Surrogate-model predictions (not first-principles results):

At the ML-DFT (r2SCAN) level, TlHf3N2 (P-1) shows a shear modulus μ of 93 GPa.
At the ML-r²SCAN+rVV10 level, amorphous Al66Si34 oxynitride with 14% N (remark: a learned potential made the glass) shows a mass density of 2.9 g/cm^3.